# Properties predicted by machine learning (not first-principles results)

According to ML-r2SCAN+rVV10 with HSE06 band edges, a Li_N center in lithium nitridoferrate(II) (Li4FeN2) (space group P-1, No. 2) (defect formation energy minimized over growth conditions) (remark: further charges may be stable) has a formation energy (charge +2, Fermi level at VBM) of 0.96 eV.

At the ML-r2SCAN+rVV10 level, the Ti-terminated Ti2SC(0001)/Pt(001) interface shows an interfacial separation of 2.10 Å.

According to ML-r2SCAN, TiAgGa (space group P63/mmc) has a lowest plasma frequency ωp of 2.48 eV.

According to ML-r2SCAN, NbRuGe2 (space group P-6m2, No. 187) has a maximum spin moment within an atomic sphere of 0.39 μB.